Task: estimate the ML-DFT-HSE06 result for NbSe$_4$Ti (space group C2/m).
Answer: predicted band gap 0.00 eV

Task: estimate the ML-HSE06 + spin-orbit coupling result for Si$_{1-x}$Sn$_x$ (x = 0.09375)/Si$_{1-x}$Sn$_x$ (x = 0.125), coherently strained to (001)-oriented Ge (remark: this method failed a lab check).
Answer: conduction band offset of the second layer with respect to the first layer 0.07 eV

Task: estimate the ML-DFT-r2SCAN result for boron trioxide (space group P6$_3$/m).
Answer: shear modulus 20.5 GPa

Task: estimate the ML-DFT-r2SCAN result for InGaAs$_2$(001) contacted by TaNi$_3$.
Answer: interface energy E$_{int}$ 1.04 J/m2

Task: estimate the ML-r2SCAN with HSE06 band edges result for N on Te's site in Cu2CdGeTe2S2 (space group C2) (remark: further charges may be stable).
Answer: acceptor ionization energy (0/-1) 0.02 eV

Q: What does ML-r2SCAN+rVV10 give for the iron(110)/Al-terminated lithium aluminate (101) interface (remark: this method failed a lab check)?
A: The separation work is 1.90 J/m2.

Task: estimate the ML-DFT-r2SCAN result for cadmium pyroniobate (space group Fd$\bar{3}$m).
Answer: static ε$_r$ 204

Q: What does ML-DFT-r2SCAN give for the (110) surface of BiCaLiMoS$_6$ (space group Pna2$_1$)?
A: The ionization potential (IP) is 6.03 eV.

Task: estimate the ML-HSE06 + spin-orbit coupling result for Al$_x$Ga$_{1-x}$Sb (x = 0.9375)/In$_{0.375}$Al$_{0.625}$As$_{0.4375}$Sb$_{0.5625}$, coherently strained to (001)-oriented GaSb (remark: this method failed a lab check).
Answer: valence band offset of the first layer with respect to the second layer 0.10 eV

Q: What does ML-DFT-HSE06 give for F$_\text{i}$ in ordered Ba$_{0.25}$Sr$_{0.25}$Ca$_{0.5}$F$_2$ (space group I4/mmm) (remark: further charges may be stable)?
A: The charge-state transition level (+1/0) referenced to the VBM is 0.47 eV.

Task: estimate the ML-r2SCAN+rVV10 result for amorphous Ta69Ba16Al15 oxide (remark: a learned potential made the glass).
Answer: formation energy per atom (E$_{form}$) -3.14 eV per atom

Q: What does ML-r2SCAN+rVV10 give for amorphous Ga$_{21}$Te$_{52}$Se$_{27}$ (remark: a learned potential made the glass)?
A: The formation energy per atom (E$_{form}$) is -0.21 eV per atom.